{"formula": "a-Ti0.9Tb0.1O1.95/MoS2 monolayer heterojunction", "xc": "ML-r2SCAN with hybrid band edges", "remark": "a learned potential made the glass; this method failed a lab check; 4f levels left out", "conduction-edge offset (Ti0.9Tb0.1O1.95 minus MoS2) [eV]": 0.62}
{"formula": "amorphous Sc0.9Si0.1O1.55 on monolayer MoSe2", "xc": "ML-r2SCAN with hybrid band edges", "remark": "a learned potential made the glass; this method failed a lab check", "conduction-edge offset (Sc0.9Si0.1O1.55 minus MoSe2) [eV]": 2.38}
{"formula": "amorphous PNbO5 on Ge", "xc": "ML-r2SCAN with hybrid band edges", "remark": "a learned potential made the glass; this method failed a lab check", "conduction-edge offset (PNbO5 minus Ge) [eV]": 1.50}
{"formula": "amorphous Zr0.7Sn0.3O1.71N0.19 on 4H-SiC", "xc": "ML-r2SCAN with hybrid band edges", "remark": "a learned potential made the glass; this method failed a lab check", "conduction-edge offset (Zr0.7Sn0.3O1.71N0.19 minus 4H-SiC) [eV]": -0.39}
{"formula": "a-La0.7Y0.3O1.5/Si heterojunction", "xc": "ML-r2SCAN with hybrid band edges", "remark": "a learned potential made the glass; this method failed a lab check", "conduction-edge offset (La0.7Y0.3O1.5 minus Si) [eV]": 1.75}
{"formula": "amorphous Ca0.7La0.3O1.15 on GaN", "xc": "ML-r2SCAN with hybrid band edges", "remark": "a learned potential made the glass; this method failed a lab check", "conduction-edge offset (Ca0.7La0.3O1.15 minus GaN) [eV]": 1.22}
{"formula": "a-GaScO3/MoSe2 monolayer heterojunction", "xc": "ML-r2SCAN with hybrid band edges", "remark": "a learned potential made the glass; this method failed a lab check", "conduction-edge offset (GaScO3 minus MoSe2) [eV]": 1.30}
{"formula": "a-Zr0.8Zn0.2O1.8/4H-SiC heterojunction", "xc": "ML-r2SCAN with hybrid band edges", "remark": "a learned potential made the glass; this method failed a lab check", "conduction-edge offset (Zr0.8Zn0.2O1.8 minus 4H-SiC) [eV]": 0.34}
{"formula": "a-Sc0.7Si0.3N1.1/4H-SiC heterojunction", "xc": "ML-r2SCAN with hybrid band edges", "remark": "a learned potential made the glass; this method failed a lab check", "conduction-edge offset (Sc0.7Si0.3N1.1 minus 4H-SiC) [eV]": 0.17}
{"formula": "a-Hf0.6Ti0.4O2/GaN heterojunction", "xc": "ML-r2SCAN with hybrid band edges", "remark": "a learned potential made the glass; this method failed a lab check", "conduction-edge offset (Hf0.6Ti0.4O2 minus GaN) [eV]": 1.13}
{"formula": "a-Si0.8Zn0.2O1.8/MoTe2 monolayer heterojunction", "xc": "ML-r2SCAN with hybrid band edges", "remark": "a learned potential made the glass; this method failed a lab check", "conduction-edge offset (Si0.8Zn0.2O1.8 minus MoTe2) [eV]": 1.65}
{"formula": "a-Ba0.6La0.4O1.2/4H-SiC heterojunction", "xc": "ML-r2SCAN with hybrid band edges", "remark": "a learned potential made the glass; this method failed a lab check", "conduction-edge offset (Ba0.6La0.4O1.2 minus 4H-SiC) [eV]": -0.39}